* Hf3Ta2Fe8Co3Si6 (010) surface (No. 15): ML-r2SCAN workfunction 4.19 eV
* LaZn2P2 (P-3m1), (10-12) surface: ML-PBEsol workfunction 3.81 eV
* Y3Co3AgSn3Pd (110) surface (No. 111): ML-r2SCAN workfunction 3.75 eV
* CaCu4Al2 (110) surface (No. 140): ML-r2SCAN workfunction 2.88 eV
* Ho2Er3Fe10 (P-3m1), (10-10) surface: ML-r2SCAN workfunction 3.22 eV
* Dy3Lu2Te7 (C2/m), (001) surface: ML-r2SCAN+rVV10 workfunction 4.09 eV
* Ba2CoZn2Sb2O2 (I4/mmm), (112) surface: ML-r2SCAN workfunction 3.22 eV
* Sc5NpN6 (40-1) surface (No. 12): ML-r2SCAN workfunction 2.36 eV
* Y6PCN (P42/mnm), (101) surface: ML-r2SCAN workfunction 3.15 eV
* Au5Ge2As3 (010) surface (No. 2): ML-r2SCAN+rVV10 workfunction 4.85 eV
* Ta2Sn3 (001) surface (No. 12): ML-r2SCAN workfunction 4.53 eV
* Ta2Mn (310) surface (No. 140): ML-r2SCAN workfunction 4.11 eV
* Ta6Al2CH (100) surface (No. 225): ML-r2SCAN workfunction 4.23 eV
* Zr2Ru3Ir (10-10) surface (No. 194): ML-r2SCAN workfunction 3.92 eV
* Sc7Sn3N2 (041) surface (No. 65): ML-r2SCAN workfunction 3.40 eV
* Y6InSe3S2 (C2/m), (20-3) surface: ML-r2SCAN workfunction 2.92 eV